Estimates from a network trained on simulations for known or invented materials

When N on Te's site in Cd3ZnTe4 [I-42m] (in the growth that favours it most) is calculated with ML-r²SCAN+rVV10 with HSE06 band edges (remark: further charges may be stable), the midgap formation energy is 2.53 eV.

We ran ML-r²SCAN with HSE06 band edges on a missing Cs atom in tetragonal TiCs3OF5 [I4mm] (Δμ at the growth limit of lowest defect ΔH_f) (remark: further charges may be stable) and found that its midgap formation energy is 0.34 eV.

When a missing Ba atom in orthorhombic barium calcium zinc phosphide (BaCaZnP2) [Cmc21] (Δμ at the growth limit of lowest defect ΔH_f) is calculated with ML-r²SCAN with HSE06 band edges (remark: further charges may be stable), the midgap formation energy is 2.02 eV.

When a N-for-O substitution in cubic calcium tantalum oxide (Ca4Ta6O19) [I23] is calculated with an ML model of the study of a defect (r²SCAN, against HSE06's band edges) (remark: further charges may be stable), the defect formation energy for a midgap Fermi level, minimized over the allowed atomic chemical potentials is 1.87 eV.